Every entry in this file is a machine-learned estimate of what the listed functional would return, not a calculated or measured result. Some random noise has been added.

Applied to a complex of vanadium in an interstitial position and C at a substitutional site in diamond-cubic Ge (Fd-3m), ML-estimated HSE gives the E_bind (neutral pair from neutral constituents, > 0 is attractive) as 1.5 eV.
Property: binding energy (positive if they attract) (between neutral defects); system: a pair made of Sb at a substitutional site and Ni in an interstitial position in diamond-cubic germanium; ML-estimated HSE value: 0.37 eV.
System: P on Si's site next to interstitial Mo in diamond cubic Si (Fd-3m); functional: ML-estimated HSE; binding energy Eb for neutral defects (energy released on pairing): 0.51 eV.
Within ML-estimated HSE, the Eb (neutral defects, energy cost of separating the pair) for the Mo_Si–Au_i complex in diamond cubic Si (Fd-3m) comes to 3.2 eV.
Based on ML-estimated HSE, the interstitial binding energy (relative to the existing neutral cluster and a distant neutral interstitial, positive if bound) for a single H interstitial held at a vacancy decorated with one Mg on adjacent substitutional sites in diamond cubic Si is estimated at 2.7 eV.
For a nearest-neighbor B(Ge)–Cu(Si) pair in zinc blende Si0.5Ge0.5 (ordered arrangement of the alloy atoms), ML-estimated HSE gives the binding energy (positive if they attract) (between neutral defects) as 0.28 eV.
ML-estimated HSE | Na at the Ge position adjacent to a Cr interstitial in zinc blende Si0.5Ge0.5 (F-43m, an ordered alloy) | association energy (neutral pair from neutral constituents, positive means attraction) | about 2.3 eV
Q: What is the ML-estimated HSE trap binding energy (last interstitial only, all species neutral, positive if trapped) for a complex of one vacancy and two Ge on adjoining lattice sites in diamond cubic Si after capturing an interstitial Ni atom? A: about 3.60 eV.
With exchange and correlation described by ML-estimated HSE, the complex binding energy for neutral defects (> 0 is attractive) for a Ni_i-Sn_Ge pair in diamond-cubic germanium is 0.2 eV.
Our ML-estimated HSE estimate of the binding energy (positive if they attract) (between neutral defects) for Ti on Ge's site next to interstitial O in diamond-cubic Ge (Fd-3m) is 1.64 eV.
Note on the cadmium–fluorine complex (Cd_Ge–F_Ge) in diamond-cubic Ge: binding energy (positive if they attract) (between neutral defects) with ML-estimated HSE is 2.07 eV.
With ML-estimated HSE, the interstitial trapping energy for Au at an interstitial site added to a vacancy decorated with four Al on adjacent substitutional sites in diamond cubic Si (remark: all defects neutral) is 3.96 eV.
The predicted neutral-interstitial binding energy for a single Te2V defect in diamond cubic Si (Fd-3m, no. 227) after capturing an extra B atom between lattice sites, using ML-estimated HSE, is 4.27 eV.
What does ML-estimated HSE give for the pair binding energy for neutral defects (isolated defects minus complex) of a substitutional C impurity at the Ge site next to a substitutional Sb impurity at the Ge site (CGe–SbGe) in zinc-blende GeSi (ordered arrangement of the alloy atoms)? about 0.7 eV.
For a system consisting of the complex formed by a substitutional Ba dopant and a substitutional Cu dopant in Si-I, the ML-estimated HSE binding energy (neutral defects, isolated defects minus complex) is 1.9 eV.
The table lists the ML-estimated HSE total vacancy-dopant binding energy for a vacancy decorated with two P and one N on adjacent substitutional sites in Ge (remark: all defects neutral) as 4.8 eV.
Within the ML-estimated HSE approximation, the binding energy (positive if they attract) (between neutral defects) for a pair made of interstitial Al and interstitial Zn (Al_i–Zn_i) in zinc-blende Si0.5Ge0.5 (alloy with ordered site occupancy) takes the value 1.2 eV.
Note that the ML-estimated HSE incremental interstitial binding energy for a vacant site bordered by four Bi in substitutional positions in α-germanium after capturing an interstitial Mn atom (remark: all defects neutral) is 1.0 eV.
